Machine-learning estimates, not calculations

When Mo on Ca's site next to interstitial Li in CaF2 (Fm-3m) is calculated with ML-DFT-HSE06 (remark: shallow levels aren't counted), the trap level E_t − E_v (+3/+2) is 3.87 eV.
When Te on Si's site next to interstitial vanadium (V, which isn't a vacancy) in diamond cubic Si (Fd-3m) is calculated with estimated DFT-HSE06 (remark: shallow levels aren't counted), the trap level E_t − E_v (+2/+1) is 0.3 eV.
When a pair made of a Cl interstitial defect and a substitutional Mg impurity at the W site (Cl_i–Mg_W) in 2H-tungsten diselenide (No. 194) is calculated with ML-DFT-HSE06 (remark: shallow levels aren't counted), the trap level E_t − E_v (+1/0) is 0.16 eV.
When a pair made of a C interstitial defect and a substitutional Sr impurity at the Ga site (C_i–Sr_Ga) in alpha-gallium nitride is calculated with surrogate DFT-HSE06 (remark: shallow levels aren't counted), the trap level E_t − E_v (0/-1) is 2.43 eV.
We ran surrogate DFT-HSE06 on a pair made of a H interstitial defect and a substitutional Te impurity at the O site (H_i–Te_O) in alpha-quartz germanium dioxide (remark: shallow levels aren't counted) and found that its trap level E_t − E_v (+3/+2) is 0.77 eV.
When Ge on Si's site next to interstitial Fe in alpha-quartz SiO2 (P3221) is calculated with ML-DFT-HSE06 (remark: shallow levels aren't counted), the trap level E_t − E_v (0/-1) is 7.01 eV.
When a pair made of a substitutional Si impurity at the O site and a substitutional S impurity at the O site (Si_O–S_O) in alpha-alumina (No. 167) is calculated with ML-predicted DFT-HSE06 (remark: shallow levels aren't counted), the trap level E_t − E_v (-1/-2) is 5.27 eV.
We ran surrogate DFT-HSE06 on a pair made of a Mn interstitial defect and a substitutional Mn impurity at the Sc site (Mn_i–Mn_Sc) in C-type scandium oxide (remark: shallow levels aren't counted) and found that its trap level E_t − E_v (+4/+3) is 0.95 eV.
We ran surrogate DFT-HSE06 on a pair made of a substitutional Ga impurity at the Si site and a substitutional B impurity at the Si site (Ga_Si–B_Si) in β-silicon carbide (remark: shallow levels aren't counted) and found that its trap level E_t − E_v (0/-1) is 0.55 eV.
When a pair made of a substitutional Lu impurity at the Hf site and a substitutional Al impurity at the Hf site (Lu_Hf–Al_Hf) in monoclinic hafnium oxide is calculated with estimated DFT-HSE06 (remark: shallow levels aren't counted), the trap level E_t − E_v (0/-2) is 1.43 eV.
We ran ML-estimated DFT-HSE06 on a pair made of a substitutional Ga impurity at the Mg site and a substitutional Ag impurity at the Mg site (Ga_Mg–Ag_Mg) in magnesium oxide (No. 225) (remark: shallow levels aren't counted) and found that its trap level E_t − E_v (+1/0) is 1.91 eV.
We ran ML-DFT-HSE06 on a pair made of the Ga vacancy and the Ga vacancy (V_Ga–V_Ga) in beta-gallium oxide (No. 12) (remark: shallow levels aren't counted) and found that its trap level E_t − E_v (-4/-5) is 2.89 eV.
We ran ML-DFT-HSE06 on a pair made of a substitutional Sc impurity at the Ce site and a substitutional Ga impurity at the Ce site (Sc_Ce–Ga_Ce) in ceria (CeO2) (No. 225) (remark: shallow levels aren't counted) and found that its trap level E_t − E_v (0/-2) is 1.13 eV.
When a pair made of a N interstitial defect and Ti on a lattice site (N_i–Ti_C) in diamond (carbon) is calculated with ML-predicted DFT-HSE06 (remark: shallow levels aren't counted), the trap level E_t − E_v (+1/0) is 1.72 eV.
We ran estimated DFT-HSE06 on a pair made of a vanadium interstitial defect and a substitutional Ti impurity at the Si site in β-silicon nitride (remark: shallow levels aren't counted) and found that its trap level E_t − E_v (0/-1) is 4.08 eV.
We ran ML-predicted DFT-HSE06 on a pair made of a substitutional Zn impurity at the Ge site and a substitutional Au impurity at the Si site (Zn_Ge–Au_Si) in zinc-blende GeSi (ordered alloy structure) (remark: shallow levels aren't counted) and found that its trap level E_t − E_v (-1/-2) is 0.33 eV.
When a pair made of a H interstitial defect and a substitutional N impurity at the As site (H_i–N_As) in zinc-blende boron arsenide is calculated with ML-predicted DFT-HSE06 (remark: shallow levels aren't counted), the trap level E_t − E_v (+1/0) is 0.44 eV.
When C on Y's site next to Hf on Y's site in cubic Y2O3 (Ia-3) is calculated with ML-DFT-HSE06 (remark: shallow levels aren't counted), the trap level E_t − E_v (-2/-3) is 4.96 eV.